Learned estimates of DFT results for possibly hypothetical materials (not simulated directly):

| Compound | Symmetry | Theory | Conduction-band effective mass [mₑ] |
|---|---|---|---|
| rhombohedral Li3MnMoN3 | No. 148 | ML-DFT (r2SCAN) | 1.58 |
| KNaSb2Se2S2 | P1 | ML-DFT (r2SCAN) | 0.47 |
| monoclinic NpRb2ScTe4 | No. 10 | ML-r2SCAN+rVV10 | 0.66 |
| hexagonal CaCdO8Pd3 | No. 174 | ML-r2SCAN+U | 2.02 |
| Mg19SbCN9S2 | P63/mmc | ML-DFT (r2SCAN) | 0.237 |
| monoclinic Cs7O17TeTl7 | No. 11 | ML-DFT (r2SCAN) | 0.44 |
| rhombohedral Br8Ga2KTl | No. 148 | ML-r2SCAN+rVV10 | 0.63 |
| C15H10CsNO5 | P21 | ML-r2SCAN+rVV10 | 9.1 |
| trigonal CaIO6Sm | No. 163 | ML-DFT (r2SCAN) | 0.79 |
| Er2Re4SeO14 | P-1 | ML-DFT (r2SCAN) | 5.8 |
| triclinic C16H24Si6Se8 | No. 2 | ML-r2SCAN+rVV10 | 2.07 |
| triclinic Br12K5Na2Rb5 | No. 1 | ML-r2SCAN+rVV10 | 0.41 |
| trigonal Cl6Na2Sn | No. 162 | ML-r2SCAN+rVV10 | 1.08 |
| monoclinic Cl3F3Mg12O2P4 | No. 4 | ML-DFT (r2SCAN) | 0.45 |
| monoclinic Ba4CrO22TaV8 | No. 14 | ML-r2SCAN+U | 15.9 |
| orthorhombic AsHoO6Zn2 | No. 63 | ML-DFT (r2SCAN) | 0.37 |
| Sc3Ga5O12 | P21 | ML-DFT (r2SCAN) | 0.44 |
| monoclinic Cs18F17H3Ho2O2 | No. 6 | ML-r2SCAN+rVV10 | 0.67 |
| MgZn3Te4 | Cm | ML-r2SCAN+rVV10 | 0.146 |
| orthorhombic Ca3O6Tl2 | No. 55 | ML-DFT (r2SCAN) | 0.35 |
| rhombohedral CrMn2O8V3 | No. 148 | ML-r2SCAN+U | 8.2 |
| monoclinic PuScSe4Tl2 | No. 10 | ML-r2SCAN+rVV10 | 7.7 |
| triclinic B15BrCl2H13N2O3 | No. 2 | ML-r2SCAN+rVV10 | 7.8 |
| W13S27 | R-3c | ML-r2SCAN, over all directions | 1.58 |
| C17H11BrN2 | P-1 | ML-r2SCAN+rVV10 | 5.7 |
| trigonal BiI6KSn | No. 149 | ML-r2SCAN+rVV10 | 0.60 |
| monoclinic Br2MnN2 | No. 12 | ML-DFT (r2SCAN) | 4.0 |
| RbAsCuCl6 | C2 | ML-r2SCAN+rVV10 | 17.9 |
| rhombohedral Na2O4Te | No. 148 | ML-DFT (r2SCAN) | 0.59 |
| trigonal InO6SnTa | No. 150 | ML-DFT (r2SCAN) | 0.48 |
| Sr21Y4Nb3As9O21 | P-1 | ML-r2SCAN+rVV10 | 1.19 |
| monoclinic AgCl8Mg3 | No. 12 | ML-r2SCAN+rVV10 | 6.8 |